These calculated values have been blurred a little, so none is exact.

Approximate r2SCAN predicts the segregation energy (from the interior of Si0.5Ge0.5) for Li in an interfacial interstitial site of the Si0.5Ge0.5/Si(111) heterostructure (0.65 × 10¹⁴ atoms per square centimeter) (remark: the alloy is an ordered stand-in) to be about 0.07 eV.
Approximate HSE06 predicts the transition level above valence band (0/-1) for Lu_Hf-Sr_Hf in monoclinic HfO2 (remark: the host may rearrange around Lu_Hf–Sr_Hf(0); the host may rearrange around Lu_Hf–Sr_Hf(-1)) to be about 0.85 eV.
Result for a GaP/InAlP (In fraction 0.1875) heterostructure on GaP(001), approximate HSE06 with spin–orbit coupling level, electron barrier from the first layer into the second: about -0.5 eV.
In the approximate r²SCAN (VASP, relaxed, spin orbit: False) description of In substituting for Si in atomic layer 1 of the interface between amorphous Ti0.50Si0.50 and Si (site 2, coordinated by 1 Ti and 3 Si, sample 25), the shift of the electron barrier is about 0.18 eV.
The approximate HSE06 number for the metastable transition level below conduction band (0/-1) of Vac_O-H_i in ZrSiO4 (I4_1/amd, no. 141) is 1.7 eV.
The electron barrier for MoSi2 on AlSb(001) (remark: this method failed a lab check: a barrier's change between two contacts on one III–V crystal; this method failed a lab check: a barrier's change between two nitrides or other such compounds on Si or Ge), according to approximate r²SCAN with HSE06 band edges, is about 1.1 eV.
Note on Al on Ge's site next to Y on Ge's site in alpha-quartz GeO2 (P3121) (remark: Al_Ge–Y_Ge can rearrange into a lower defect; the host may rearrange around Al_Ge–Y_Ge(+2)): transition level above valence band (+2/0) with approximate PBE0 is about 0.88 eV.
Approximate r2SCAN | P_i migration in orthorhombic YF3 (singly negative) | migration barrier (along [0 1 0]) | about 1.24 eV
For a system consisting of Mo Σ3(112) GB + C_i (interstitial site 2) + V_Mo (tight site) in a 2× cell, the approximate r2SCAN segregation energy per defect is about -1.14 eV.
Within approximate r2SCAN, the vacancy formation energy for vacancy-assisted diffusion of substitutional Zr on Ni sites in fcc Ni comes to 1.69 eV.
In the case of the BiOCl/PbO vdW heterojunction, the electron barrier from the lower sheet into the upper from approximate r²SCAN+rVV10 with HSE06 band edges is about -3.03 eV.
System: Ti migration by the vacancy mechanism in BeO (P63mc, wurtzite, on Be's site, paired with a vacancy of Be, charge 0); functional: approximate HSE06; top of the highest hop in which the guest moves: 0.4 eV.
Estimated conduction offset (film less substrate) for the Pm-3m KMgF3(100)/P4/nmm LaOF(001) heterointerface (approximate r²SCAN+rVV10 with HSE06 band edges): 0.53 eV.
What does approximate HSE06 give for the migration barrier (at least along [1 -1 0]) of Pt migration by the interstitial mechanism in InGaAs2 (P-4m2, ordered zinc-blende, charge +1, unpaired electrons: 1) (remark: The search reached its limit of time before it had tried every likely hop, so a lower path is likelier than usual)? about 1.03 eV.
The predicted binding energy (positive if they attract) (Fermi level at the conduction band's bottom) for C_i-H_i in diamond cubic Si, using approximate HSE06, is about 2.34 eV.
For the PdS2/PtTe2 vdW heterojunction, approximate r²SCAN+rVV10 with HSE06 band edges gives the electron barrier from the lower sheet into the upper as about 0.3 eV.
Next is Sb2Te3 on MoSi2N4, where approximate r²SCAN+rVV10 with HSE06 band edges puts the electron barrier from the lower sheet into the upper at -1.07 eV.
